Surrogate-model predictions

Compound & Theory & Remark & Work of separation [J m-2] \\
\hline
Pbcn Mo2C(010) on P63/mmc NbSe2(0001) & ML-r2SCAN+rVV10 & - & 2.06 \\
P42/mnm MnF2(100) on C2/m Sc2Si2O7(010) & ML-r2SCAN+rVV10 & - & 0.88 \\
P6/mmm TiB2(10-11) on P-3m1 Ni2In3(01-11) & ML-r2SCAN+rVV10 & - & 2.3 \\
film of monoclinic MgWO4(010) on tetragonal Ca4Sb2O(001) & ML-r2SCAN+rVV10 & - & 0.89 \\
film of cubic NbN(100) on hexagonal HfB2(10-11) & ML-r2SCAN+rVV10 & - & 3.01 \\
P42/mnm NiF2(100) on P213 RuSi(100) & ML-r2SCAN+rVV10 & - & 1.04 \\
rhenium diboride-structured ReB2(10−10) with a Pt3Sn(111) overlayer & ML-r2SCAN+rVV10 & this method has passed no lab check, and failed one on pairs that react & 4.04 \\
film of hexagonal Ti2InN(10-10) on cubic Au(110) & ML-r2SCAN+rVV10 & - & 2.08 \\
film of cubic VIr3(100) on orthorhombic Bi2TeO5(100) & ML-r2SCAN+rVV10 & this method failed a lab check: work of separation & 2.38 \\
film of orthorhombic CaAg(010) on tetragonal TiAl3(112) & ML-r2SCAN+rVV10 & - & 1.55 \\
film of hexagonal Pd2Si(0001) on trigonal NiTe2(0001) & ML-r2SCAN+rVV10 & - & 1.5 \\
scheelite-structured CaMoO4(112) with an Os(0001) overlayer & ML-r2SCAN+rVV10 & this method failed a lab check: a work of adhesion's change between two substrates & 0.96 \\
film of tetragonal WSi2(101) on rhombohedral CaCO3(21-34) & ML-r2SCAN+rVV10 & this method failed a lab check: work of separation & 0.81 \\
film of cubic ScPt(110) on cubic YIr2(111) & ML-r2SCAN+rVV10 & - & 3.36 \\
film of TaN(11-20) [P-6m2] on orthorhombic NiSb2(010) & ML-r2SCAN+rVV10 & - & 2.55 \\
film of tetragonal TaO2(110) on cubic PdGa(100) & ML-r2SCAN+rVV10 & - & 1.17 \\